CaTa4O11(11-20) grown on CoSi2(111)
functional: ML-r²SCAN+rVV10
shortest nearest-neighbour distance across the interface: 1.66 angstrom

HoRh(111) grown on ilmenite-type CaSnO3(01-12)
functional: ML-r²SCAN+rVV10
shortest nearest-neighbour distance across the interface: 2.12 angstrom

HfS3(001) grown on CeO2(111)
functional: ML-r²SCAN+rVV10
shortest nearest-neighbour distance across the interface: 3.20 angstrom

NiB(010) grown on Ba2ZrO4(001), lattice match 2
functional: ML-r²SCAN+rVV10
shortest nearest-neighbour distance across the interface: 2.08 angstrom

R3m ZrCl2(0001) on P-6m2 InSe(0001)
functional: ML-r²SCAN+rVV10
shortest nearest-neighbour distance across the interface: 3.63 angstrom

I4/mmm In(101) on Pnma CaSnO3(010), fit 4
functional: ML-r²SCAN+rVV10
shortest nearest-neighbour distance across the interface: 2.22 angstrom

NaHoS2(0001) grown on HgCdO2(010)
functional: ML-r²SCAN+rVV10
shortest nearest-neighbour distance across the interface: 2.27 angstrom

Fm-3m Pt(100) on P-4m2 CdZnTe2(100) [zincblende (110)]
functional: ML-r²SCAN+rVV10
shortest nearest-neighbour distance across the interface: 2.52 angstrom

P6/mmm LaZn5(10-10) on I4/mmm Bi2O2Se(112)
functional: ML-r²SCAN+rVV10
shortest nearest-neighbour distance across the interface: 2.01 angstrom

ZnGeO3(0001) grown on VNi3(101)
functional: ML-r²SCAN+rVV10
shortest nearest-neighbour distance across the interface: 1.94 angstrom

WC(10-10) grown on Ca2PI(0001)
functional: ML-r²SCAN+rVV10
shortest nearest-neighbour distance across the interface: 3.14 angstrom

Cu(110) grown on BaHI(001)
functional: ML-r²SCAN+rVV10
shortest nearest-neighbour distance across the interface: 2.66 angstrom